amorphous La65Ta35 oxide by ML-r2SCAN+rVV10 (remark: a learned potential made the glass) => density 7.02 g/cm³
a-Co<sub>0.68</sub>Ta<sub>0.24</sub>Ga<sub>0.08</sub> by ML-r²SCAN (remark: a learned potential made the glass) => density 11.71 g/cm³
melt-quenched amorphous silicon boron yttrium oxynitride (B/(Si+B+Y) = 0.18, Y/(Si+B+Y) = 0.06, N/(N+O) = 0.43) by ML-r2SCAN+rVV10 (remark: a learned potential made the glass) => density 2.71 g/cm³
melt-quenched amorphous Ge<sub>0.42</sub>Si<sub>0.04</sub>Se<sub>0.54</sub> by ML-r2SCAN+rVV10 (remark: a learned potential made the glass) => density 4.57 g/cm³
melt-quenched amorphous Al<sub>0.47</sub>Si<sub>0.11</sub>P<sub>0.12</sub>S<sub>0.3</sub> by ML-r2SCAN+rVV10 (remark: a learned potential made the glass) => density 2.93 g/cm³
a-Ni<sub>0.53</sub>W<sub>0.14</sub>B<sub>0.33</sub> by ML-r²SCAN (remark: a learned potential made the glass) => density 10.34 g/cm³
melt-quenched amorphous Hf<sub>0.73</sub>Te<sub>0.27</sub>O<sub>2</sub> by ML-r2SCAN+rVV10 (remark: a learned potential made the glass) => density 8.06 g/cm³
melt-quenched amorphous lanthanum hafnium aluminum silicon oxynitride (Hf/(La+Hf+Al+Si) = 0.16, Al/(La+Hf+Al+Si) = 0.12, Si/(La+Hf+Al+Si) = 0.08, N/(N+O) = 0.21) by ML-r2SCAN+rVV10 (remark: a learned potential made the glass) => density 6.29 g/cm³
melt-quenched amorphous In<sub>0.38</sub>Al<sub>0.34</sub>Si<sub>0.28</sub>O<sub>1.64</sub> by ML-r2SCAN+rVV10 (remark: a learned potential made the glass) => density 4.37 g/cm³
melt-quenched amorphous Bi<sub>0.79</sub>Nb<sub>0.21</sub>O<sub>1.71</sub> by ML-r2SCAN+rVV10 (remark: a learned potential made the glass) => density 7.71 g/cm³
a-Co<sub>0.94</sub>Ta<sub>0.06</sub> by ML-r²SCAN (remark: a learned potential made the glass) => density 9.73 g/cm³
amorphous Si54Sr38Ba8 oxynitride with 5% N by ML-r2SCAN+rVV10 (remark: a learned potential made the glass) => density 3.67 g/cm³
melt-quenched amorphous Hf<sub>0.56</sub>Al<sub>0.2</sub>Lu<sub>0.12</sub>La<sub>0.12</sub>O<sub>1.78</sub> by ML-r2SCAN+rVV10 (remark: a learned potential made the glass) => density 8.02 g/cm³
melt-quenched amorphous Hf<sub>0.58</sub>Ba<sub>0.42</sub>O<sub>1.58</sub> by ML-r2SCAN+rVV10 (remark: a learned potential made the glass) => density 7.29 g/cm³
amorphous P70Hf17Fe13 oxynitride with 50% N by ML-r2SCAN+rVV10 (remark: a learned potential made the glass) => density 4.26 g/cm³
melt-quenched amorphous Al<sub>0.64</sub>Bi<sub>0.36</sub>O<sub>1.5</sub> by ML-r2SCAN+rVV10 (remark: a learned potential made the glass) => density 5.73 g/cm³